Surrogate-model predictions

crystal & space group & system & functional & remark & result \\
\hline
wurtzite ZnO & - & substitutional S on the O site adjacent to the Se_O substitutional defect & ML-HSE06 & shallow levels aren't counted & position of the +2/+1 level above the VBM 0.48 eV \\
hafnon, HfSiO4 & - & 1NN complex of Be on the Si sublattice with the Mn_Si substitutional defect & surrogate HSE06 & shallow levels aren't counted & thermodynamic charge transition level (0/-1) from the valence band 1.54 eV \\
A-type La2O3 & - & nearest-neighbour configuration of C substituting for O and the W-on-La substitution & ML-estimated HSE06 & - & binding energy for C_O(+4) + W_La(+1) → C_O–W_La(+5) 1.12 eV \\
wurtzite AlN & - & single As atom replacing N and N at an interstitial site side by side & surrogate HSE06 & - & binding energy of the neutral pair 0.61 eV \\
bulk hexagonal BN & - & Ca on B's site next to In on B's site & surrogate HSE06 & - & binding energy (positive if they attract) (Ca_B(+1) + In_B(+1) → Ca_B–In_B(+2)) 1.09 eV \\
monoclinic HfO2 & P21/c & S atom occupying an O site paired with a Co interstitial & surrogate HSE06 & - & binding energy of the pair in charge state +8 -2.19 eV \\
cubic Y2O3 & Ia-3 & S on the O site paired with Si substituting for Y & ML-HSE06 & shallow levels aren't counted & location of ε(+3/+1) above the valence band edge 1.71 eV \\
2H-WS2 & P63/mmc & O on the S sublattice adjacent to Sr at a site normally held by W & estimated HSE06 & - & binding energy (positive if they attract) (O_S(0) + Sr_W(-2) → O_S–Sr_W(-2)) 0.95 eV \\
garnet Y3Al5O12 & - & interstitially diffusing In in the +3 charge state & ML-estimated HSE06 & - & long-range migration barrier 1.09 eV \\
TiO2 & - & Y_i^+3, anatase & ML-r2SCAN & - & migration barrier 1.32 eV \\
tetragonal ZrO2 & - & diffusing C interstitials, q = +4 & surrogate r2SCAN & - & long-range migration barrier 1.33 eV \\
silicon & - & nearest-neighbour configuration of Au at a site normally held by Si and Zn substituting for Si & estimated HSE06 & - & binding energy (positive if they attract) (Au_Si(0) + Zn_Si(-1) → Au_Si–Zn_Si(-1)) 1.61 eV \\
4H-SiC & - & P_Si-S_Si pair & ML-HSE06 & - & binding energy (positive if they attract) (between neutral defects) 0.56 eV \\
CaF2 & - & Sb_Ca with a neighbouring V_Ca with charge +1, fluorite-type & surrogate HSE06 & - & diffusion barrier 2.63 eV \\
Hf0.5Zr0.5O2 in hafnia's polar orthorhombic form, with Hf and Zr in alternate (001) planes & - & complex of Ta at a Hf site and a Ta_Hf substitution & ML-estimated HSE06 & - & binding energy with pair and constituents neutral 0.23 eV \\
germanium & - & P_Ge-C_i complex & estimated HSE06 & - & neutral-state association energy 0.97 eV \\
monoclinic Ga2O3 & - & Ca_Ga-Na_Ga pair & estimated HSE06 & shallow levels aren't counted & transition level above valence band (+1/0) 0.66 eV \\
θ-Al2O3 & - & nearest-neighbor pair of an extra, interstitial Co atom and C substituting for Al & estimated HSE06 & shallow levels aren't counted & +3/+2 thermodynamic level below the CBM 4.83 eV \\
wurtzite GaN & - & substitutional germanium on the gallium sublattice paired with zinc on the gallium site & ML-estimated HSE06 & - & fixed-charge binding energy (q = 0) 0.52 eV \\
Sc2O3 & Ia-3 & diffusing Ni interstitials in charge state +1, bixbyite & ML-r2SCAN & - & migration barrier 1.08 eV \\
rutile SnO2 & P42/mnm & complex of an extra Cu atom between lattice sites and C on the O sublattice at nearest-neighbour separation & surrogate HSE06 & - & binding energy of the -1 complex 1.36 eV \\
SiGe, ordered as zinc blende (the real alloy is random) & - & Zr_Ge substitution beside phosphorus replacing a silicon atom & ML-predicted HSE06 & - & pair binding energy (P_Si(+1) + Zr_Ge(0) + e⁻ → P_Si–Zr_Ge(0)) 0.43 eV \\
zinc-blende CdTe & - & F at a Te site next to Sn replacing a Cd atom & estimated HSE06 & shallow levels aren't counted & transition level above valence band (+3/+1) 0.32 eV \\
periclase (MgO) & - & nearest-neighbor pair of a Lu_Mg substitution and C on the Mg site & ML-HSE06 & shallow levels aren't counted & transition level above valence band (0/-1) 5.16 eV \\